{"formula": "AuNaSe2", "sg": "P4_2/m", "xc": "ML-r²SCAN+rVV10 shifted to the HSE06 gap", "birefringence at long wavelengths": 0.63}
{"formula": "KMnInCl4", "sg": "P2_1/m", "xc": "ML-r²SCAN+rVV10 shifted to the HSE06 gap", "birefringence at long wavelengths": 0.058}
{"formula": "Ra4Mn3SnP4F4", "sg": "P-1", "xc": "ML-r²SCAN shifted to the HSE06 gap + SOC", "birefringence at long wavelengths": 0.54}
{"formula": "Li2SO4", "sg": "P2_1/c", "xc": "ML-r²SCAN+rVV10 shifted to the HSE06 gap", "birefringence at long wavelengths": 0.0083}
{"formula": "KTl4I5", "sg": "Immm", "xc": "ML-r²SCAN+rVV10 shifted to the HSE06 gap", "birefringence at long wavelengths": 0.0193}
{"formula": "Tl2LiVSe4", "sg": "Fddd", "xc": "ML-r²SCAN+rVV10 shifted to the HSE06 gap", "birefringence at long wavelengths": 0.118}
{"formula": "Rb2KTlCl6", "sg": "P2_1/c", "xc": "ML-r²SCAN+rVV10 shifted to the HSE06 gap", "birefringence at long wavelengths": 0.0040}
{"formula": "Sr4TlTaO8", "sg": "Cmmm", "xc": "ML-r²SCAN shifted to the HSE06 gap", "birefringence at long wavelengths": 0.038}
{"formula": "CaTcO4H", "sg": "C2/m", "xc": "ML-r²SCAN shifted to the HSE06 gap", "birefringence at long wavelengths": 0.050}
{"formula": "Cs2PdF4", "sg": "P4/mmm", "xc": "ML-r²SCAN shifted to the HSE06 gap", "birefringence at long wavelengths": 0.053}
{"formula": "KCoF4", "sg": "P2/m", "xc": "ML-r²SCAN+U shifted to the HSE06 gap", "birefringence at long wavelengths": 0.088}
{"formula": "AcLaO3", "sg": "C2/m", "xc": "ML-r²SCAN shifted to the HSE06 gap", "birefringence at long wavelengths": 0.034}
{"formula": "RbAgC2", "sg": "P4_2/mmc", "xc": "ML-r²SCAN shifted to the HSE06 gap", "birefringence at long wavelengths": 0.202}
{"formula": "Ag2Co(NO3)4", "sg": "P-1", "xc": "ML-r²SCAN shifted to the HSE06 gap", "birefringence at long wavelengths": 0.211}
{"formula": "LaScCuNiO4", "sg": "P-1", "xc": "ML-r²SCAN+rVV10 shifted to the HSE06 gap", "birefringence at long wavelengths": 0.265}
{"formula": "CsTl2AlCl6", "sg": "R-3", "xc": "ML-r²SCAN+U+rVV10 shifted to the HSE06 gap", "birefringence at long wavelengths": 0.0163}
{"formula": "Y2Ga2SeS3", "sg": "P3m1", "xc": "ML-r²SCAN+rVV10 shifted to the HSE06 gap", "birefringence at long wavelengths": 0.064}
{"formula": "YSbCl2F4", "sg": "P-1", "xc": "ML-r²SCAN shifted to the HSE06 gap", "birefringence at long wavelengths": 0.139}
{"formula": "AgIn2VF6", "sg": "R-3m", "xc": "ML-r²SCAN+U shifted to the HSE06 gap", "birefringence at long wavelengths": 0.0172}
{"formula": "Sn5Cl5N5", "sg": "P2_1/c", "xc": "ML-r²SCAN+rVV10 shifted to the HSE06 gap", "birefringence at long wavelengths": 0.161}
{"formula": "RbNbS4", "sg": "C2/c", "xc": "ML-r²SCAN+rVV10 shifted to the HSE06 gap", "birefringence at long wavelengths": 0.56}
{"formula": "Ba3Ga2SnO8", "sg": "P-3m1", "xc": "ML-r²SCAN shifted to the HSE06 gap", "birefringence at long wavelengths": 0.062}
{"formula": "Gd2ICl5", "sg": "Pm", "xc": "ML-r²SCAN+rVV10 shifted to the HSE06 gap", "birefringence at long wavelengths": 0.072}
{"formula": "KTi(GeO3)(AsO4)", "sg": "P-1", "xc": "ML-r²SCAN shifted to the HSE06 gap", "birefringence at long wavelengths": 0.105}
{"formula": "CaMg5Cl12", "sg": "C2/m", "xc": "ML-r²SCAN shifted to the HSE06 gap + SOC", "birefringence at long wavelengths": 0.0226}
{"formula": "Se6H8O4", "sg": "P1", "xc": "ML-r²SCAN+rVV10 shifted to the HSE06 gap", "birefringence at long wavelengths": 0.48}
{"formula": "K2BeHClF10", "sg": "P-1", "xc": "ML-r²SCAN shifted to the HSE06 gap", "birefringence at long wavelengths": 0.156}
{"formula": "NaYW2S8", "sg": "I-4", "xc": "ML-r²SCAN shifted to the HSE06 gap", "birefringence at long wavelengths": 0.082}
{"formula": "CsSnAuSe2", "sg": "Cmm2", "xc": "ML-r²SCAN+rVV10 shifted to the HSE06 gap", "birefringence at long wavelengths": 0.31}
{"formula": "Sr2YFe5NiO12", "sg": "P-1", "xc": "ML-r²SCAN+U shifted to the HSE06 gap", "birefringence at long wavelengths": 0.066}
{"formula": "GeS2", "sg": "P-1", "xc": "ML-r²SCAN+rVV10 shifted to the HSE06 gap", "birefringence at long wavelengths": 0.136}
{"formula": "C20H12MnN2O4", "sg": "C2/c", "xc": "ML-r²SCAN+rVV10 shifted to the HSE06 gap", "birefringence at long wavelengths": 0.44}